Estimates, from a fitted model

# ML-estimated band gap [electron volts]; ML-estimated shear modulus [GPa]
B0.1Ga0.9As: 1.40 49.3
V4GaS7.99O0.01: 0.27 45.5
BCa3O3P: 3.20 45.0
RbLiSbBr5: 2.57 6.5
Sn0.82Ti0.18S3: 1.79 14.7
Ba3V2S7: 0.88 15.9
Sr0.4Eu0.6CeTlSe3: 1.79 21.9
Ce0.96Nd0.04O6: 2.34 15.2
SiN0.05C0.95: 2.66 174
Y1.99Gd0.01O2Se: 3.69 64
Cr0.1La0.9OI: 3.17 21.1
W3Fe2O8: 1.10 62
MnGa3Sb3Te9Se2: 0.60 16.2
P3Bi(NiO4)3: 3.86 60
Yb2HgS4: 2.12 22.7
Y2TeO2: 2.18 43.4